Machine-learning estimates, not calculations

alpha-Al2O3 (space group R-3c), nearest-neighbor pair of interstitial Al and Sc on the Al site
functional: ML-predicted HSE06
charge-conserving binding energy for Sc_Al(0) + Al_i(+1) → Sc_Al–Al_i(+1): 1.47 eV

polar orthorhombic HfO2, copper atom at an interstitial site beside yttrium in place of one hafnium atom
functional: ML-estimated HSE06
binding energy when E_F lies at the host's own trapped hole's level: 0.17 eV

β-Ga2O3, interstitial Co next to interstitial F
functional: estimated HSE06
binding energy (positive if they attract) (Co_i(+2) + F_i(0) → Co_i–F_i(+2)): 0.34 eV

wurtzite AlN, complex of calcium substituting for aluminum and tellurium substituting for nitrogen
functional: ML-estimated HSE06
binding energy (positive if they attract) (Ca_Al(0) + Te_N(+1) → Ca_Al–Te_N(+1)): 1.31 eV